Estimated by a model fitted to DFT

According to ML-estimated HSE06, the Be(Hf)-Sc(Hf) associate in monoclinic hafnium oxide (P2_1/c, no. 14) (remark: shallow levels aren't counted) has a transition level above valence band (-1/-3) of 1.81 eV.